These calculated values have been blurred a little, so none is exact.

The short answer is that the approximate HSE06 hybrid DFT binding energy of the complex (isolated defects minus complex) for As_{B} (q = +1) + H_{i} (q = 0) ⇌ (As_{B}–H_{i}) (q = +1) for the (As_{B} + H_{i}) complex in cubic boron monoarsenide is about 1.99 eV.
For the (As_{Si} + Ti_{Si}) complex in 4H-carborundum, the binding energy of the complex (isolated defects minus complex) for n-type limit, E_F = E_c at the approximate HSE06 hybrid DFT level of theory is about 0.15 eV.
Applied to the (Al_{Si} + Ti_{Si}) complex in beta-trisilicon tetranitride (P63/m), approximate HSE06 hybrid DFT gives the binding energy of the complex (isolated defects minus complex) for Al_{Si} (q = -1) + Ti_{Si} (q = 0) ⇌ (Al_{Si}–Ti_{Si}) (q = -1) as 0.5 eV.
Q: What is the approximate PBE0 binding energy of the complex (isolated defects minus complex) for V_{Al} (q = -3) + V_{N} (q = +1) ⇌ (V_{Al}–V_{N}) (q = -2) for the (V_{Al} + V_{N}) complex in wurtzite aluminium nitride (remark: v_Al can rearrange into a lower defect)? A: about 2.9 eV.
Approximate r2SCAN meta-GGA binding energy of the complex (isolated defects minus complex) for B_{Si} (q = -1) + Sn_{Ge} (q = 0) ⇌ (B_{Si}–Sn_{Ge}) (q = -1) for the (B_{Si} + Sn_{Ge}) complex in zincblende Si0.5Ge0.5 (ordered alloy) (remark: B_Si–Sn_Ge(-1) can rearrange into a lower defect; B_Si(-1) can rearrange into a lower defect; Sn_Ge(0) can rearrange into a lower defect): 0.41 eV.
Property: binding energy of the complex (isolated defects minus complex) for S_{O} (q = 0) + K_{i} (q = +1) ⇌ (S_{O}–K_{i}) (q = +1); system: the (S_{O} + K_{i}) complex in α-quartz silicon(IV) oxide (remark: S_O–K_i(+1) is lower with its parts further apart); approximate PBE0 value: -0.22 eV.
The predicted binding energy of the complex (isolated defects minus complex) for C_{N} (q = -1) + V_{N} (q = +1) ⇌ (C_{N}–V_{N}) (q = 0) for the (C_{N} + V_{N}) complex in wurtzite gallium mononitride, using approximate HSE06 hybrid DFT, is 0.80 eV.
The approximate HSE06 hybrid DFT prediction for the binding energy of the complex (isolated defects minus complex) for Li_{Ga} (q = -2) + S_{N} (q = +1) ⇌ (Li_{Ga}–S_{N}) (q = -1) of the (Li_{Ga} + S_{N}) complex in wurtzite gallium mononitride is 1.75 eV.
Question: For the (P_{Si} + H_{i}) complex in α-quartz silicon(IV) oxide (P3221), what is the binding energy of the complex (isolated defects minus complex) for P_{Si} (q = +1) + H_{i} (q = -1) ⇌ (P_{Si}–H_{i}) (q = 0) in approximate PBE0? Answer: about 2.63 eV.
Result for the (In_{Ga} + Zn_{Ga}) complex in wurtzite gallium mononitride (P63mc), approximate r2SCAN meta-GGA level, binding energy of the complex (isolated defects minus complex) for In_{Ga} (q = 0) + Zn_{Ga} (q = 0) ⇌ (In_{Ga}–Zn_{Ga}) (q = 0): about -0.23 eV.
Approximate PBE0 predicts the binding energy of the complex (isolated defects minus complex) for C_{Si} (q = 0) + C_{Si} (q = 0) ⇌ (C_{Si}–C_{Si}) (q = 0) for C on Si's site next to C on Si's site in α-quartz SiO2 (P3221) (remark: C_Si–C_Si(0) may not be converged) to be about -0.31 eV.
For the (N_{S} + Ti_{Mo}) complex in molybdenite (molybdenum(IV) sulfide) (P63/mmc), the binding energy of the complex (isolated defects minus complex) for n-type limit, E_F = E_c at the approximate HSE06 hybrid DFT level of theory is about -0.99 eV.
